{"formula": "Sc6Co5Cu6Tc5O30", "sg": "R32", "xc": "ML-r²SCAN+U", "remark": "without LO-TO splitting", "highest zone-center phonon [cm⁻¹]": 739}
{"formula": "KTa0.25Sb0.75O3/SrSnO3 interface, strained to SrHf0.25Ti0.75O3 (001)", "xc": "an ML model of a dielectric-dependent hybrid with spin–orbit coupling", "remark": "this method failed a lab check", "hole barrier from the first layer into the second [eV]": 0.08}
{"formula": "Sr3EuN2I2", "sg": "P3m1", "case": "at T = 300 K", "xc": "ML-r²SCAN+rVV10", "isotopically pure lattice thermal conductivity [W/(m K)]": 2.56}
{"formula": "LaGeF7", "sg": "P-1", "xc": "ML-r²SCAN+U+rVV10", "estimated band gap [eV]": 6.76}
{"formula": "Ga2SN3", "sg": "P-4", "xc": "ML-r2SCAN", "estimated band gap [eV]": 0.00}
{"formula": "HfSbAg2", "sg": "P4/mmm", "case": "(111) slab", "xc": "ML-RPBE", "adsorption energy of N by RPBE [eV]": -1.03}
{"formula": "InHfPSe6", "sg": "I41/a", "xc": "ML-r²SCAN+rVV10", "bulk modulus [GPa]": 24.1}
{"formula": "CuAlGeTe4", "sg": "P21", "xc": "ML-r2SCAN", "static dielectric constant": 12.9}
{"formula": "Ba3Te2O7", "sg": "C2/c", "xc": "ML-r2SCAN", "shear modulus [GPa]": 22.6}
{"formula": "In7GaO12", "sg": "C2/c", "case": "substitutional N on the O site (N(O))", "xc": "ML-HSE06", "remark": "further charges may be stable", "transition level above valence band (0/-1) [eV]": 1.80}
{"formula": "Bi2O2Se(112)/SrGeTeO6(11-20) junction, lattice match 2", "xc": "ML-r²SCAN+rVV10", "remark": "this method failed a lab check", "work of separation [J/m²]": 1.06}
{"formula": "Ra3Re2O9", "sg": "R-3m", "case": "Ra_Re + Re_Ra antisite pair, charge: 0", "xc": "ML-r2SCAN", "energy to exchange two nearby atoms [eV]": 7.19}
{"formula": "Al2(SeO4)3", "sg": "P21/m", "xc": "ML-r2SCAN", "static dielectric constant": 6.43}
{"formula": "Pt3VGa", "sg": "C2/c", "xc": "ML-r2SCAN", "plasma frequency [eV]": 2.57}
{"formula": "ZnRhNiS4", "sg": "Imma", "xc": "ML-r2SCAN", "remark": "without LO-TO splitting", "highest zone-center phonon [cm⁻¹]": 401}
{"formula": "Ga2TeSeS", "sg": "P-42m", "xc": "ML-r²SCAN and r²SCAN+rVV10", "electronic permittivity": 7.04}